Surrogate-model predictions for materials that may not exist (not first-principles results):

ML-DFT (r2SCAN) predicts that Sb8Au2In (C2/m) has a spectral reflectance R(λ) at 633 nm of 72.3 %.
ML-DFT (r2SCAN) predicts that the copper gallium silicide Cu6GaSi (P-6m2) has a spectral reflectance R(λ) at 633 nm of 65.7 %.
ML-DFT (r2SCAN) gives the lanthanum magnesium silicide La12MgSi5 (Immm) a spectral reflectance R(λ) at 633 nm of 58.2 %.
ML-r2SCAN+rVV10 predicts that the Ca-W-Bi compound Ca2W3Bi4 (I4/mmm) has a spectral reflectance R(λ) at 633 nm of 48.2 %.
ML-DFT (r2SCAN) gives the Sc-Au compound ScAu2 (I4_1/amd) a spectral reflectance R(λ) at 633 nm of 48.3 %.
ML-DFT (r2SCAN) predicts that the barium calcium gold germanide BaCaAuGe3 (Fmmm) has a spectral reflectance R(λ) at 633 nm of 43.5 %.
ML-DFT (r2SCAN) predicts that Ta5PMn3 (P4212) has a spectral reflectance R(λ) at 633 nm of 58.8 %.
ML-DFT (r2SCAN) predicts that the La-Rh-Ga compound LaRh5Ga2 (Immm) has a spectral reflectance R(λ) at 633 nm of 62.5 %.
ML-DFT (r2SCAN) gives Pd8GaSb2 (Immm) a spectral reflectance R(λ) at 633 nm of 62.0 %.
ML-DFT (r2SCAN) gives the magnesium copper germanide MgCu5Ge (P4/mmm) a spectral reflectance R(λ) at 633 nm of 75.8 %.
ML-DFT (r2SCAN) predicts that the Ba-Mo-Al compound BaMoAl3 (Pm-3m) has a spectral reflectance R(λ) at 633 nm of 35.2 %.
ML-DFT (r2SCAN) gives Sc6SbHg2Se3 (C2/m) a spectral reflectance R(λ) at 633 nm of 44.2 %.
ML-DFT (r2SCAN) predicts that the Sr-Zn-Ga-Ni compound Sr3Zn3Ga2Ni (I-4m2) has a spectral reflectance R(λ) at 633 nm of 60.9 %.
ML-r2SCAN+rVV10 predicts that the calcium scandium bismuth antimonide CaSc13Bi9Sb7 (C2) has a spectral reflectance R(λ) at 633 nm of 44.8 %.
ML-DFT (r2SCAN) gives the osmium beryllium aluminum silicide Os2Be2AlSi (C2) a spectral reflectance R(λ) at 633 nm of 40.1 %.
ML-DFT (r2SCAN) predicts that HfZrZnMg (I-4m2) has a spectral reflectance R(λ) at 633 nm of 56.6 %.